Learned estimates of DFT results for materials that may not exist (not first-principles results)

Calculations on RuAl(110) on a Ti-ended Ti₂GaC(0001) substrate with ML-r2SCAN+rVV10 (remark: this method failed a lab check) yield a separation work of 5.09 J/m^2.
With ML-r2SCAN+rVV10, we obtain for RuAl(110) on HfSi(111) (FeB structure) (remark: this method failed a lab check) a separation work of 3.79 J/m^2.
With ML-r2SCAN+rVV10, we obtain for Rh(111) on a Ga-ended Ti₂GaC(0001) substrate (remark: this method failed a lab check) a separation work of 4.53 J/m^2.
With ML-r2SCAN+rVV10, we obtain for CoAl(110) on a bixbyite-type In₂O₃(110) substrate (remark: this method failed a lab check) a separation work of 2.04 J/m^2.
Calculations on Os(0001) on SiC(110) (zinc blende structure) with ML-r2SCAN+rVV10 (remark: this method failed a lab check) yield a separation work of 4.00 J/m^2.
With ML-r2SCAN+rVV10, we obtain for V(110) on NiSi(210) (MnP structure) (remark: this method failed a lab check) a separation work of 4.28 J/m^2.
With ML-r2SCAN+rVV10, we obtain for Fe(110) on a corundum-type In₂O₃(011̄2) substrate (remark: this method failed a lab check) a separation work of 2.49 J/m^2.
Calculations on Ir(001) on a B-ended W₂B(001) substrate with ML-r2SCAN+rVV10 (remark: this method failed a lab check) yield a separation work of 5.54 J/m^2.
With ML-r2SCAN+rVV10, we obtain for Ag(111) on a La₂SiO₅(1̄01) substrate (remark: this method failed a lab check) a separation work of 0.70 J/m^2.
With ML-r2SCAN+rVV10, we obtain for La(111) on TiSi-ended Ti5Si3(10−11) (Mn5Si3 structure) (remark: this method failed a lab check) a separation work of 2.65 J/m^2.
Calculations on Ca(111) on a ReB₂(112̄0) substrate with ML-r2SCAN+rVV10 (remark: this method failed a lab check) yield a separation work of 3.03 J/m^2.
Calculations on Os(0001) on a MoB(110) substrate with ML-r2SCAN+rVV10 (remark: this method failed a lab check) yield a separation work of 4.73 J/m^2.
Calculations on Ni(001) on a NiGe(011) substrate with ML-r2SCAN+rVV10 (remark: this method failed a lab check) yield a separation work of 3.33 J/m^2.
With ML-r2SCAN+rVV10, we obtain for Ru(0001) on a N-ended Ta₂N(0001) substrate (remark: this method failed a lab check) a separation work of 3.07 J/m^2.
With ML-r2SCAN+rVV10, we obtain for NiAl(110) on O-ended PtCoO2(0001) (delafossite structure) (remark: this method failed a lab check) a separation work of 3.34 J/m^2.
With ML-r2SCAN+rVV10, we obtain for In(101) on a Pd₂Si(101̄1) substrate (remark: this method failed a lab check) a separation work of 1.91 J/m^2.